# Predictions of a model fitted to DFT for materials that may not exist (not calculations)

When a TiIr3 contact on SiGe(110) is calculated with ML-r2SCAN with HSE06 band edges (remark: this method failed a lab check), the ΦBn is 0.7 eV. When RaFe2(P2O7)2 [C2/c] is calculated with ML-r2SCAN+U, the average electron effective mass is 31 mₑ. When the (110) surface of YCoZn [C2/c] is calculated with ML-DFT-r2SCAN, the H2O adsorption energy (r2SCAN) is -0.9 eV. When N2O2SeY2 [No. 164] is calculated with ML-DFT-r2SCAN, the electronic dielectric permittivity εel (r2SCAN meta-GGA) is 5.3.